Machine-learning estimates for known or invented materials (not simulated directly)

Formula; Theory; Remark; Result
SiS2(110) [Ibam]/Si(100) [Fd-3m] heterointerface, coincidence cell 3; ML-r2SCAN+rVV10 with HSE06 band edges; -; valence-band edge of SiS2 above that of Si -2.28 eV
SrTiO3(100) [Pm-3m]/CuGaS2(101) [I-42d] heterointerface; ML-r2SCAN+rVV10 with HSE06 band edges; -; valence-band edge of SrTiO3 above that of CuGaS2 -1.69 eV
P-4m2 Si3Ge(112) [diamond structure (110)] on R-3m Ba2NF(10-14), fit 2; ML-r2SCAN+rVV10 with HSE06 band edges; -; valence-band edge of Si3Ge above that of Ba2NF 0.75 eV
AlSb(110) [F-43m]/ZrSiO4(110) [I41/amd] heterointerface; ML-r2SCAN+rVV10 with HSE06 band edges; -; valence-band edge of AlSb above that of ZrSiO4 4.66 eV
BiOCl(001) [P4/nmm]/CrN(100) [Fm-3m] heterointerface; ML-r2SCAN+rVV10 with HSE06 band edges; -; valence-band edge of BiOCl above that of CrN -3.05 eV
Ibam Ba2ZnAs2(110) on P-3m1 ThCu2P2(10-11); ML-r2SCAN+rVV10 with HSE06 band edges; -; valence-band edge of Ba2ZnAs2 above that of ThCu2P2 0.07 eV
K2Se3(100) [Cmc21]/YAlO3(100) [Pnma] heterointerface; ML-r2SCAN+rVV10 with HSE06 band edges; -; valence-band edge of K2Se3 above that of YAlO3 2.50 eV
Xe(100) [Fm-3m]/MoTe2(0001) [P63/mmc] heterointerface; ML-r2SCAN+rVV10 with HSE06 band edges; -; valence-band edge of Xe above that of MoTe2 -3.04 eV
LaN(100) [Fm-3m]/MgAl2Se4(0001) [R-3m] heterointerface, coincidence cell 2; ML-r2SCAN+rVV10 with HSE06 band edges; -; valence-band edge of LaN above that of MgAl2Se4 1.58 eV
Fm-3m CaS(100) on I-42m Cu2WS4(001); ML-r2SCAN+rVV10 with HSE06 band edges; -; valence-band edge of CaS above that of Cu2WS4 1.01 eV
Pm-3m TlBr(100) on Fd-3m Ge(111); ML-r2SCAN+rVV10 with HSE06 band edges; -; valence-band edge of TlBr above that of Ge -1.33 eV
CeO2(110) [Fm-3m]/CaO(100) [Fm-3m] heterointerface; ML-r2SCAN+rVV10 with HSE06 band edges; -; valence-band edge of CeO2 above that of CaO -0.58 eV
Al2O3(01-12) [R-3c]/PbTiO3(100) [P4mm] heterointerface; ML-r2SCAN+rVV10 with HSE06 band edges; -; valence-band edge of Al2O3 above that of PbTiO3 -1.23 eV
MgO(100) [Fm-3m]/As2O5(100) [P212121] heterointerface; ML-r2SCAN+rVV10 with HSE06 band edges; -; valence-band edge of MgO above that of As2O5 1.65 eV
SnF3(100) [Fm-3m]/HfO2(11-1) [P21/c] heterointerface; ML-r2SCAN+rVV10 with HSE06 band edges; -; valence-band edge of SnF3 above that of HfO2 0.25 eV
P-3m1 HfSe2(0001) on P-3m1 ZrS2(0001); ML-r2SCAN+rVV10 with HSE06 band edges; -; valence-band edge of HfSe2 above that of ZrS2 0.96 eV
CaBr2(010) [Pnnm]/RbLaO2(0001) [R-3m] heterointerface; ML-r2SCAN+rVV10 with HSE06 band edges; -; valence-band edge of CaBr2 above that of RbLaO2 -4.80 eV
SrS2(112) [I4/mcm]/GaAsO4(100) [I-4] heterointerface; ML-r2SCAN+rVV10 with HSE06 band edges; -; valence-band edge of SrS2 above that of GaAsO4 4.31 eV
K2PdCl4(001) [P4/mmm]/CdS(10-10) [P63mc] heterointerface; ML-r2SCAN+rVV10 with HSE06 band edges; -; valence-band edge of K2PdCl4 above that of CdS -0.31 eV
MoSe2(0001) [P63/mmc]/ZnPdF6(01-12) [R-3] heterointerface; ML-r2SCAN+rVV10 with HSE06 band edges; -; valence-band edge of MoSe2 above that of ZnPdF6 3.29 eV
Rb2S3(110) [Cmc21]/AuBr(001) [P42/ncm] heterointerface; ML-r2SCAN+rVV10 with HSE06 band edges; -; valence-band edge of Rb2S3 above that of AuBr 1.00 eV
CsPbBr3(110) [Pm-3m]/ZnO(11-20) [P63mc] heterointerface; ML-r2SCAN+rVV10 with HSE06 band edges; -; valence-band edge of CsPbBr3 above that of ZnO 1.90 eV
F-43m GaSb(110) on I41/amd TiO2(112), fit 2; ML-r2SCAN+rVV10 with HSE06 band edges; -; valence-band edge of GaSb above that of TiO2 3.35 eV
P63/mmc GaS(0001) on Cmc21 HfGeTe4(010); ML-r2SCAN+rVV10 with HSE06 band edges; -; valence-band edge of GaS above that of HfGeTe4 -1.35 eV
SnS2(0001) [P-3m1]/K2Se3(010) [Cmc21] heterointerface; ML-r2SCAN+rVV10 with HSE06 band edges; -; valence-band edge of SnS2 above that of K2Se3 -1.55 eV
P42/mnm GeO2(110) on P-6m2 InSe(0001); ML-r2SCAN+rVV10 with HSE06 band edges; -; valence-band edge of GeO2 above that of InSe -3.52 eV
Ar(111) [Fm-3m]/BSb(110) [F-43m] heterointerface; ML-r2SCAN+rVV10 with HSE06 band edges; -; valence-band edge of Ar above that of BSb -6.06 eV
P43212 ZnP2(001) on P-4m2 Ga2AsP(112) [zincblende (110)]; ML-r2SCAN+rVV10 with HSE06 band edges; -; valence-band edge of ZnP2 above that of Ga2AsP -0.48 eV
P41212 SiO2(001) on Pcca BiGaO3(100), fit 3; ML-r2SCAN+rVV10 with HSE06 band edges; -; valence-band edge of SiO2 above that of BiGaO3 -1.95 eV
PrNbO4(110) [C2/c]/Al2O3(0001) [R-3c] heterointerface; ML-r2SCAN+rVV10 with HSE06 band edges; 4f levels left out; valence-band edge of PrNbO4 above that of Al2O3 0.25 eV
AgGaSe2(110) [I-42d]/K2Pt(110) [Fm-3m] heterointerface; ML-r2SCAN+rVV10 with HSE06 band edges; -; valence-band edge of AgGaSe2 above that of K2Pt 0.03 eV
ZnSiAs2(110) [I-42d]/RbHoS2(0001) [R-3m] heterointerface; ML-r2SCAN+rVV10 with HSE06 band edges; 4f levels left out; valence-band edge of ZnSiAs2 above that of RbHoS2 -0.74 eV